Approximate values from a learned model for known or invented materials (not simulated directly).

Calculations on monoclinic C1 Cr1 Mo1 (P2$_1$/c, #14) with ML-DFT-r2SCAN yield a modulus of rigidity (G) of 128 GPa.

Calculations on single-layer phosphorene in contact with Ru (10-10) with ML-r2SCAN+rVV10 with HSE06 band edges (remark: this method failed a lab check) yield an electron injection barrier of 0.58 eV.

With ML-DFT-r2SCAN, we obtain for orthorhombic Ag2 Ir1 Sc21 Y11 (Cmmm, #65) a predicted VBM–CBM gap of 0.00 eV.

With ML-DFT-HSE06, we obtain for the triclinic C$_9$H$_{19}$BN$_4$O$_5$ (-213) surface (P-1, #2) (from the bulk band edges) an ionization potential of 6.57 eV.

Calculations on a hexagonal Nd (0001)/cubic InP (110) junction with ML-r2SCAN+rVV10 (remark: this method failed a lab check) yield an interface separation energy of 2.33 J m⁻².

Calculations on dilute-limit Ir incorporation in monoclinic germanium (C2/m, #12) with ML-r2SCAN+rVV10 yield a solution energy relative to the elemental solute of 0.30 eV.

With ML-r2SCAN+rVV10, we obtain for single-layer HfS$_2$ in contact with Sn (100) an unrelaxed work of separation W$_{sep}$ of 0.40 J m⁻².

With ML-DFT-r2SCAN, we obtain for TlW on amorphous HfO2 (remark: a learned potential made the glass; this method failed a lab check) an effective workfunction Φ$_{eff}$ of 3.99 eV.